Machine-learning estimates, not calculations

Ag(111) on ZnF2(100) (rutile structure) by estimated r2SCAN+rVV10 (remark: this method has passed no lab check, and failed one on pairs that react) → ideal work of separation (W_sep) 0.46 J m⁻²